Machine-learning estimates, not calculations

monoclinic ZrO2 (space group P21/c), In_Zr-Sc_Zr complex by surrogate HSE06 -> binding energy evaluated at mid-gap -0.14 eV
bulk hexagonal BN, Cl on N's site next to Ge on B's site by ML-HSE06 -> binding energy (positive if they attract) (Cl_N(+2) + Ge_B(+1) → Cl_N–Ge_B(+3)) -1.64 eV